{"compound": "a-Si₀.₄₄Hf₀.₃₂Ba₀.₂₄O₁.₇₆", "method": "ML-r2SCAN+rVV10", "remark": "a learned potential made the glass", "Young's modulus [GPa]": 71}
{"compound": "bilayer AsI3", "method": "ML-r2SCAN+rVV10", "remark": "this method failed a lab check", "work of separation [J/m²]": 0.209}
{"compound": "orthorhombic As7 Mg12 P2 Y1", "space_group": "Aea2, #41", "system": "hydrogen interstitial", "method": "an ML model of the study of a defect (r2SCAN, against HSE06's band edges)", "remark": "further charges may be stable", "defect's formation energy in mid-gap, under the growth that favours it [eV]": 1.26}
{"compound": "orthorhombic intermetallic TaVMo₆", "space_group": "Cmmm, #65", "system": "(010) slab", "method": "ML-r2SCAN+rVV10", "work function [eV]": 4.69}